1. yttrium metaborate (Ibam, #72), native O interstitial (O_i), defect formation energy minimized over growth conditions: ML-r2SCAN with HSE06 band edges (remark: further charges may be stable) formation energy with Fermi level in mid gap 0.15 eV
2. LaBiO3 (R3c, #161), substitutional Pb on the Bi site (PbBi), defect formation energy minimized over growth conditions: ML-r2SCAN with HSE06 band edges (remark: further charges may be stable) formation energy with Fermi level in mid gap -0.25 eV
3. Mg2SnSiP4 (I-4), Si vacancy, in the growth that favours it most: ML-r2SCAN with HSE06 band edges (remark: further charges may be stable) formation energy with Fermi level in mid gap 1.91 eV
4. Ag2InAlTe4 (I-4, #82), substitutional Y on the In site (YIn), defect formation energy minimized over growth conditions: ML-r2SCAN+rVV10 with HSE06 band edges (remark: further charges may be stable) formation energy with Fermi level in mid gap 1.09 eV
5. Mg4ZnO5 (C2/m, #12), substitutional Li on the Zn site (LiZn), defect formation energy minimized over growth conditions: ML-r2SCAN with HSE06 band edges (remark: further charges may be stable) formation energy with Fermi level in mid gap -0.83 eV
6. Cu2Ga2Te3S (C2, #5), substitutional vanadium on the Cu site, defect formation energy minimized over growth conditions: ML-r2SCAN+rVV10 with HSE06 band edges (remark: further charges may be stable) formation energy with Fermi level in mid gap 1.85 eV
7. CsBeVS3 (Cmcm), interstitial V, in the growth that favours it most: ML-r2SCAN+rVV10 with HSE06 band edges (remark: further charges may be stable) formation energy with Fermi level in mid gap 1.80 eV
8. barium germanate (R3m, #160), H at an interstitial site (H_i), defect formation energy minimized over growth conditions: ML-r2SCAN with HSE06 band edges (remark: further charges may be stable) formation energy with Fermi level in mid gap 0.21 eV
9. Gd2MgO4 (Pnma, #62), substitutional Bi on the Gd site (BiGd), defect formation energy minimized over growth conditions: ML-r2SCAN with HSE06 band edges (remark: further charges may be stable) formation energy with Fermi level in mid gap 0.65 eV
10. vanadium monoselenide (R3m, #160), substitutional N on the Se site (N_Se), defect formation energy minimized over growth conditions: ML-r2SCAN+rVV10 with HSE06 band edges (remark: further charges may be stable) formation energy with Fermi level in mid gap 1.64 eV
11. WMoSe2S2 (P-6m2, #187), substitutional N on the Se site (NSe), defect formation energy minimized over growth conditions: ML-r2SCAN+rVV10 with HSE06 band edges (remark: further charges may be stable) formation energy with Fermi level in mid gap 1.15 eV
12. Ca2VN3 (Cmce, #64), native Ca interstitial (Ca_i), defect formation energy minimized over growth conditions: ML-r2SCAN with HSE06 band edges (remark: further charges may be stable) formation energy with Fermi level in mid gap 1.79 eV
13. RuSe2 (Pnnm), interstitial H: an ML model of the study of a defect (r2SCAN, against HSE06's band edges) (remark: further charges may be stable) defect's formation energy in mid-gap, under the growth that favours it 1.73 eV
14. Hf2ON2 (I4/mmm, #139), substitutional C on the N site (CN), defect formation energy minimized over growth conditions: ML-r2SCAN with HSE06 band edges (remark: further charges may be stable) formation energy with Fermi level in mid gap 2.37 eV
15. AgRhSe2 (R-3m), Ag on Rh's site, in the growth that favours it most: ML-r2SCAN with HSE06 band edges (remark: further charges may be stable) formation energy with Fermi level in mid gap 1.56 eV
16. LuGaO3 (R-3, #148), substitutional Zn on the Ga site (ZnGa): an ML model of the study of a defect (r2SCAN, against HSE06's band edges, with one trapped carrier's self-interaction removed) (remark: further charges may be stable) defect's formation energy in mid-gap, under the growth that favours it 0.38 eV
17. cuprous aluminum tetrachloride (P-42c, #112), substitutional Mn on the Al site (MnAl), defect formation energy minimized over growth conditions: ML-r2SCAN with HSE06 band edges (remark: further charges may be stable) formation energy with Fermi level in mid gap -0.04 eV
18. silver indium oxide (R-3m, #166), Ag vacancy (VAg), defect formation energy minimized over growth conditions: ML-r2SCAN with HSE06 band edges (remark: further charges may be stable) formation energy with Fermi level in mid gap 1.53 eV
19. LiBaSb (P4/nmm), interstitial H, in the growth that favours it most: ML-r2SCAN+rVV10 with HSE06 band edges (remark: further charges may be stable) formation energy with Fermi level in mid gap 1.24 eV
20. Mg4ZrN4 (P-1, #2), substitutional B on the N site (BN), defect formation energy minimized over growth conditions: ML-r2SCAN with HSE06 band edges (remark: further charges may be stable) formation energy with Fermi level in mid gap 2.92 eV
21. BaAgSF (P4/nmm, #129), Ag vacancy (VAg), defect formation energy minimized over growth conditions: ML-r2SCAN with HSE06 band edges (remark: further charges may be stable) formation energy with Fermi level in mid gap -0.17 eV
22. C14H10N2O (P21, #4), native O interstitial (O_i), defect formation energy minimized over growth conditions: ML-r2SCAN with HSE06 band edges (remark: further charges may be stable) formation energy with Fermi level in mid gap 1.67 eV
23. Mg2TiO4 (P4122), Sm on Mg's site, in the growth that favours it most: ML-r2SCAN with HSE06 band edges (remark: further charges may be stable) formation energy with Fermi level in mid gap -0.13 eV
24. Bi2Te2S (Pnma, #62), native S interstitial (S_i), defect formation energy minimized over growth conditions: ML-r2SCAN+rVV10 with HSE06 band edges (remark: further charges may be stable) formation energy with Fermi level in mid gap 1.05 eV
25. MgIn2SnO6 (R3, #146), substitutional Pm on the In site (PmIn): an ML model of the study of a defect (r2SCAN, against HSE06's band edges) (remark: further charges may be stable) defect's formation energy in mid-gap, under the growth that favours it 0.76 eV
26. ScAlN2 (Pmc21, #26), substitutional Ba on the Sc site (BaSc), defect formation energy minimized over growth conditions: ML-r2SCAN with HSE06 band edges (remark: further charges may be stable) formation energy with Fermi level in mid gap 3.06 eV
27. Cr2OS2 (P-1, #2), O on the S site (OS), defect formation energy minimized over growth conditions: ML-r2SCAN+rVV10 with HSE06 band edges (remark: further charges may be stable) formation energy with Fermi level in mid gap 0.97 eV
28. YIn6BiO12 (I212121, #24), Na at an interstitial site (Na_i): an ML model of the study of a defect (r2SCAN, against HSE06's band edges) (remark: further charges may be stable) defect's formation energy in mid-gap, under the growth that favours it 1.44 eV
29. RbAgSe4 (P212121), Se vacancy, in the growth that favours it most: ML-r2SCAN+rVV10 with HSE06 band edges (remark: further charges may be stable) formation energy with Fermi level in mid gap 0.72 eV
30. NaPO3 (P-1, No. 2), Ho atom occupying a Na lattice site, in the growth that favours it most: ML-r2SCAN with HSE06 band edges (remark: further charges may be stable) formation energy with Fermi level in mid gap 1.66 eV
31. CsRbSc2O4 (P4/nmm), Sr on Cs's site, in the growth that favours it most: ML-r2SCAN+rVV10 with HSE06 band edges (remark: further charges may be stable) formation energy with Fermi level in mid gap -0.01 eV
32. calcium zirconate (Pnma, #62), H at an interstitial site (H_i): an ML model of the study of a defect (r2SCAN, against HSE06's band edges) (remark: further charges may be stable) defect's formation energy in mid-gap, under the growth that favours it 0.75 eV